Rough figures, taken from calculations and perturbed at random

formula & space group & case & functional & remark & result \\
\hline
polar orthorhombic HfO2 & - & nearest-neighbor pair of a H_i interstitial and a N atom occupying an O site & approximate HSE06 & the host may rearrange around N_O–H_i(+6); N_O–H_i(+6) may not be converged & transition level above valence band (+6/+4) 1.66 eV \\
wurtzite AlN & - & nearest-neighbor pair of zinc on the aluminum site and yttrium substituting for aluminum & approximate HSE06 & - & +1/0 ionization level above the VBM 0.72 eV \\
α-quartz SiO2 & P3221 & As_Si-F_i pair & approximate HSE06 & - & E(+1/0) − E_VBM 0.42 eV \\
theta-Al2O3 & - & complex of a nitrogen atom occupying an oxygen site and the aluminum vacancy & approximate HSE06 & N_O–v_Al(+2) can rearrange into a lower defect; N_O–v_Al can rearrange into a lower defect & +2/+1 thermodynamic level (from VBM) 1.97 eV \\
wurtzite GaN & - & Si_Ga substitutional defect next to substitutional F on the N site & approximate HSE06 & - & transition level above valence band (+3/+1) 2.06 eV \\
rhombohedral LaAlO3 & - & Sr replacing a La atom beside Ca substituting for La & approximate HSE06 & - & energy of the 0/-1 transition above the valence band top 0.78 eV \\
β-Si3N4 & - & Mg on Si's site next to Mg on Si's site & approximate HSE06 & the host may rearrange around Mg_Si–Mg_Si(0); the host may rearrange around Mg_Si–Mg_Si(-1) & transition level above valence band (0/-1) 0.91 eV \\
hexagonal La2O3 & - & 1NN complex of a single Ge atom replacing La with the O monovacancy & approximate HSE06 & - & transition level above valence band (+1/-1) 4.51 eV \\
MgO & Fm-3m & complex of Ti at a Mg site and the O vacancy & approximate HSE06 & Ti_Mg–v_O(+4) may not be converged & +4/+3 level, VBM-referenced 1.6 eV \\
4H-SiC & P63mc & substitutional vanadium on the silicon site complexed with substitutional chlorine on the carbon site & approximate HSE06 & - & transition level above valence band (0/-1) 2.56 eV \\
monoclinic ZrO2 & - & N on the O sublattice immediately neighbouring the Sc-on-Zr substitution & approximate HSE06 & - & energy of the +1/-2 transition above the valence band top 2.02 eV \\
β-Ga2O3 & - & complex of Al at a Ga site and a Ga vacancy & approximate HSE06 & Al_Ga–v_Ga can rearrange into a lower defect & 0/-1 level, VBM-referenced 1.14 eV \\
ZrSiO4 & I41/amd & Y on Zr's site next to interstitial H & approximate HSE06 & - & energy of the 0/-2 transition above the valence band top 5.66 eV \\
silicon & - & Al on the Si site next to Se in place of one Si atom & approximate HSE06 & at or just beyond a band edge in HSE06 & 0/-1 ionization level above the VBM 0.74 eV \\
crystalline InGaZnO4, with Ga and Zn ordered in rows & - & nearest-neighbour configuration of the Al-on-Ga substitution and N occupying one O site & approximate HSE06 & Al_Ga–N_O(+5) may not be converged; Al_Ga–N_O(+4) has rearranged away from the named sites; Al_Ga–N_O(+4) may not be converged & position of the +5/+4 level above the VBM -0.05 eV \\
bixbyite Y2O3 & - & single Ge atom replacing Y as a nearest neighbour of the N-on-O substitution & approximate HSE06 & - & ε(+1/0) referenced to the valence band edge 2.45 eV \\